ML-r2SCAN gives Cu7SiAsP7Se8 in Pbam (remark: without LO-TO splitting) a highest zone-center phonon of 496 cm-1.

ML-r2SCAN+U predicts that CuSr14NiO16 in P4/mmm (remark: without LO-TO splitting) has a highest zone-center phonon of 492 cm-1.

ML-r2SCAN predicts that ZrMo2O8 in P-3m1 (remark: without LO-TO splitting) has a highest zone-center phonon of 1016 cm-1.

ML-r2SCAN predicts that C15H12BrNO in P21 (remark: without LO-TO splitting) has a highest zone-center phonon of 3152 cm-1.

ML-r2SCANh predicts that SnNb(PO4)2 in C2/m (remark: without LO-TO splitting) has a highest zone-center phonon of 1206 cm-1.

ML-HSEsol predicts that InBrCl in Fmm2 (remark: without LO-TO splitting) has a highest zone-center phonon of 299 cm-1.

ML-r2SCAN predicts that CsRuInH6 in P312 (remark: without LO-TO splitting) has a highest zone-center phonon of 1808 cm-1.

ML-r2SCAN gives Sc2Te2S in R-3m (remark: without LO-TO splitting) a highest zone-center phonon of 315 cm-1.

ML-r2SCAN gives BaZnOS in P63mc (remark: without LO-TO splitting) a highest zone-center phonon of 584 cm-1.

ML-r2SCAN predicts that SnSbSe in Pnma (remark: without LO-TO splitting) has a highest zone-center phonon of 201 cm-1.

ML-r2SCAN+rVV10 predicts that ZnSF in C2/m (remark: without LO-TO splitting) has a highest zone-center phonon of 553 cm-1.

ML-r2SCAN+U gives Ba4Mn3ZrSe12 in P21/c (remark: without LO-TO splitting) a highest zone-center phonon of 291 cm-1.

ML-r2SCAN gives KAsSe2 in Pbcm (remark: without LO-TO splitting) a highest zone-center phonon of 283 cm-1.

ML-r2SCAN+U predicts that CaCoTeO6 in C2 (remark: without LO-TO splitting) has a highest zone-center phonon of 707 cm-1.

ML-r2SCAN+rVV10 predicts that N2SnSe2 in C2/m (remark: without LO-TO splitting) has a highest zone-center phonon of 2474 cm-1.

ML-r2SCAN predicts that NbZr3 in Pm-3m (remark: without LO-TO splitting) has a highest zone-center phonon of 165 cm-1.

ML-r2SCAN gives BiAlCrO6 in P42nm (remark: without LO-TO splitting) a highest zone-center phonon of 767 cm-1.

ML-r2SCAN gives Sr2Np2O7 in P21/m (remark: without LO-TO splitting) a highest zone-center phonon of 709 cm-1.

ML-r2SCAN+U predicts that TlFeCl3·2H2O in Pcca (remark: without LO-TO splitting) has a highest zone-center phonon of 3642 cm-1.

ML-r2SCAN+rVV10 predicts that BeO in Pca21 (remark: without LO-TO splitting) has a highest zone-center phonon of 916 cm-1.

ML-r2SCAN+U predicts that Pr2MgO4 in I4/mmm (remark: without LO-TO splitting) has a highest zone-center phonon of 674 cm-1.

ML-r2SCAN predicts that BaZn3O4 in Pm-3m (remark: without LO-TO splitting) has a highest zone-center phonon of 496 cm-1.

ML-r2SCAN predicts that YTlOF4 in P21/c (remark: without LO-TO splitting) has a highest zone-center phonon of 615 cm-1.

ML-r2SCAN gives NaZnF4 in P21/c (remark: without LO-TO splitting) a highest zone-center phonon of 530 cm-1.

ML-r2SCANh predicts that Ni2V2O7 in Fd-3m (remark: without LO-TO splitting) has a highest zone-center phonon of 854 cm-1.

ML-r2SCAN gives MgAl2TiO6 in P21/c (remark: without LO-TO splitting) a highest zone-center phonon of 828 cm-1.

ML-r2SCAN+U predicts that FeAsO4 in Cmcm (remark: without LO-TO splitting) has a highest zone-center phonon of 925 cm-1.

ML-r2SCAN gives B2SeS2 in Pnma (remark: without LO-TO splitting) a highest zone-center phonon of 842 cm-1.

ML-r2SCAN+rVV10 predicts that Sr2LaInSe5 in Cmc21 (remark: without LO-TO splitting) has a highest zone-center phonon of 248 cm-1.

ML-r2SCAN gives SrAlH5 in Pnma (remark: without LO-TO splitting) a highest zone-center phonon of 1786 cm-1.

ML-r2SCAN+rVV10 predicts that Ba4H6BrO6F in Cm (remark: without LO-TO splitting) has a highest zone-center phonon of 3775 cm-1.

ML-r2SCANh predicts that SrZrN2 in R-3m (remark: without LO-TO splitting) has a highest zone-center phonon of 603 cm-1.